{"formula": "glassy La–Si–O (26 at.% La, 11.7 at.% Si and 62.3 at.% O)", "xc": "an ML model of a learned potential", "specific mass [g/cm^3]": 5.30}
{"formula": "glassy Si–Ta–Y–O–N (32.6 at.% Si, 2.9 at.% Ta, 1.1 at.% Y, 41.8 at.% O and 21.5 at.% N)", "xc": "an ML model of a learned potential", "specific mass [g/cm^3]": 3.16}
{"formula": "glassy Mg–Si–Ta–O (29.8 at.% Mg, 8.5 at.% Si, 4.3 at.% Ta and 57.4 at.% O)", "xc": "an ML model of a learned potential", "specific mass [g/cm^3]": 3.71}
{"formula": "amorphous Si46La34Ta20 oxynitride with 29% N", "xc": "an ML model of a learned potential", "specific mass [g/cm^3]": 5.34}
{"formula": "amorphous S82La8Mg6Ta4 oxide", "xc": "an ML model of a learned potential", "specific mass [g/cm^3]": 3.23}
{"formula": "glassy Si–Al–Ti–O (17.8 at.% Si, 17.4 at.% Al, 1.1 at.% Ti and 63.8 at.% O)", "xc": "an ML model of a learned potential", "specific mass [g/cm^3]": 2.47}
{"formula": "glassy GeSiTeSe (atomic ratio Ge:Si:Te:Se = 11:7:31:51)", "xc": "an ML model of a learned potential", "specific mass [g/cm^3]": 4.41}
{"formula": "amorphous Al73As16Y7Sc4 oxide", "xc": "an ML model of a learned potential", "specific mass [g/cm^3]": 3.37}